Surrogate-model predictions

formula, theory, remark, work of separation [J/m²]
hexagonal scandium diboride (112̄0) grown on hexagonal cadmium (0001), surrogate r²SCAN+rVV10, -, 1.85
tetragonal niobium arsenide (001) grown on L12 trinickel silicide (100), surrogate r²SCAN+rVV10, -, 5.24
pyrite cobalt disulfide (100) grown on orthorhombic YGe₃ (010), surrogate r²SCAN+rVV10, -, 2.75
fcc platinum (111) grown on cubic sodium bromide (110), surrogate r²SCAN+rVV10, this method failed a lab check: work of separation, 0.72
fcc copper (111) grown on cubic gallium antimonide (110), surrogate r²SCAN+rVV10, this method failed a lab check: work of separation, 1.64
hexagonal magnesium (0001) grown on hexagonal tungsten carbide (112̄0), surrogate r²SCAN+rVV10, -, 2.54
cubic germanium telluride (110) grown on cubic magnesium aluminate (100), surrogate r²SCAN+rVV10, -, 0.73
Pm-3m ScAl3(100) on Fm-3m Al(110), surrogate r²SCAN+rVV10, -, 1.99